This document contains no calculations or measurements, only machine-learned estimates of what each named method would give. Some random noise has been added.

In ML-estimated HSE, the association energy for neutral pair from neutral constituents (positive means attraction) associated with the Ga_Si-F_i complex in zinc-blende Si0.5Ge0.5 (F-43m, ordered alloy) is 0.8 eV.
The entry for a vacancy whose nearest neighbours include one Se and one Mg in Ge records the ML-estimated HSE total binding energy (neutral cluster relative to all its separate neutral parts, positive if bound) as about 4.22 eV.
Turning to N on Si's site next to vanadium on Si's site in diamond cubic Si (Fd-3m), the ML-estimated HSE binding energy (positive if they attract) (between neutral defects) amounts to about 2.4 eV.
In the ML-estimated HSE description of niobium incorporated on the silicon sublattice neighboring the carbon interstitial in zinc-blende SiGe (an ordered alloy), the complex binding energy (neutral pair from neutral constituents, energy cost of separating the pair) is 2.6 eV.
Entry for the vacancy-dopant cluster Mg4V in diamond-cubic Ge with an extra copper atom between lattice sites attached: ML-estimated HSE neutral-interstitial binding energy = 1.70 eV.
ML-estimated HSE association energy (neutral defects, isolated defects minus complex) for a Ca_Si-C_Si pair in zincblende SiGe (#216, ordered alloy): about 0.12 eV.
With exchange and correlation described by ML-estimated HSE, the binding energy (positive if they attract) (between neutral defects) for an interstitial tungsten atom adjacent to substitutional boron on the silicon site (W<sub>i</sub>–B<sub>Si</sub>) in zinc-blende Si<sub>0.5</sub>Ge<sub>0.5</sub> (F-43m, ordered arrangement of the alloy atoms) is about 1.6 eV.
Using ML-estimated HSE, we find that the incremental binding energy (separate cluster and interstitial minus the combined complex, all neutral) for the complex formed when one platinum atom in an interstitial position joins a vacancy with two B on neighbouring lattice sites in diamond-cubic Ge is 4.0 eV.
ML-estimated HSE | the InSe3V complex in diamond-cubic Ge (remark: all defects neutral) | total cluster binding energy | 7.0 eV
In ML-estimated HSE, the binding energy (positive if they attract) (between neutral defects) associated with a sodium–chromium defect pair (Na_Si–Cr_Si) in Si is 1.5 eV.
In the case of In on Ge's site next to N on Ge's site in zinc-blende SiGe (F-43m, an ordered alloy), the complex binding energy (neutral pair from neutral constituents, > 0 is attractive) from ML-estimated HSE is about 1.25 eV.
At the ML-estimated HSE level, the binding energy for neutral pair from neutral constituents (> 0 is attractive) for the Mg$_{\mathrm{Si}}$–H$_{\mathrm{Ge}}$ center in zinc-blende Si$_{0.5}$Ge$_{0.5}$ (an ordered alloy) is about 2.0 eV.
When a single chlorine interstitial trapped by a vacancy whose nearest neighbours include three B in Ge is treated with ML-estimated HSE, the interstitial trapping energy (energy before capture minus energy after, neutral charge states throughout) is 4.7 eV.
The ML-estimated HSE stepwise interstitial binding energy for diamond-cubic germanium (No. 227) containing an extra cobalt atom between lattice sites attached to a vacancy with one Ga on neighbouring lattice sites (remark: all defects neutral) is 3.38 eV.
For the P4V complex in Si-I after capturing an extra cobalt atom between lattice sites, ML-estimated HSE gives the interstitial detachment energy (cost of moving the added interstitial far from the cluster, all species neutral) as 3.39 eV.
